Estimates, from a fitted model

# ML-estimated elastic stiffness constant C33 [GPa]; ML-estimated Debye temperature θ_D [K]; ML-estimated thermal expansion coefficient [10⁻⁶ K⁻¹]; ML-estimated average atomic volume [Å³]; ML-estimated bulk modulus [gigapascals]
ytterbium titanium vanadium oxide (Yb₃TiV₃O₁₄) = 258 446 5.7 12.7 140
LiLaF4 = 155 372 13.8 12.8 77
F8 S1 Si1 = 21.6 195 32.3 14.6 8
magnesium cobalt rhodium oxide (MgCoRh₂O₅) = 259 430 8.6 10.6 180
silver rhodium fluoride (AgRhF₉) = 39.8 205 24.2 13.7 20
B2 Hf4 Ho1 Ni2 Si3 = 293 410 8.5 15.1 160
I3 N1 = 24.9 102 40.2 37 8
Li4ScCo3F16 = 96 430 17.6 11.1 49
tin lead nitride (Sn₂.₉₉Pb₀.₀₁N₄) = 305 477 6.5 12.9 170
Hg3 N4 Si1 Sr1 = 158 255 11.6 15.6 90
Mg₀.₀₄₄Hf₀.₀₄₂₂Zr₀.₀₀₁₈Al₀.₉₁₂N = 336 837 4.2 10.8 190
Mg0.94Mn0.06HF = 111 617 15.4 10.0 69
CeAl2Ag2AsO8 = 148 365 5.4 14.0 100
Sb5 Si3 = 59 214 12.9 27 38
cesium iridium oxide (Cs₈IrO₆) = 53 144 24.4 27 27
GeC = 405 741 3.4 11.9 200
B1 Br2 K1 Mg2 O3 = 29.7 261 19.3 22 29
sodium manganese fluoride (Na₂Mn₃F₈) = 92 397 18.8 13.1 64
Ca₀.₆₇Ce₀.₃₃ intermetallic = 29.2 185 18.5 42 20
NSi2 = 181 681 4.6 13.9 90
In1 Se4 Ta1 = 63 179 11.6 25 37
H4 O9 P2 Sr2 = 106 412 17.4 11.2 56
B2 C1 Ru2 Y1 = 334 440 7.4 12.1 220
aluminum silicide (Al₀.₉₄Si₀.₀₆) = 130 452 20.0 16.7 79
GaBiO4 (P3121) = 236 356 6.0 12.6 110
calcium hydride fluoride (CaHF) = 104 524 19.5 13.2 62
rubidium gallium selenide (RbGaSe₂) = 41.3 174 23.5 30 24
Gd2 S1 Se2 (P-3m1, trigonal) = 110 238 12.0 25 66
rubidium cobalt nickel fluoride (Rb₂CoNiF₆) = 128 389 17.1 14.1 75
K6Ga3As5Se6S12 = 34.9 194 26.1 27 18
Sc₀.₀₈Zr₀.₉₂Ni₃ intermetallic = 310 409 10.5 13.1 170
LiGa₆ intermetallic = 112 296 18.2 18.7 53